Task: estimate the ML-r2SCAN+rVV10 result for Br5Fr4Rb (Immm).
Answer: conduction-band effective mass 0.35 m_e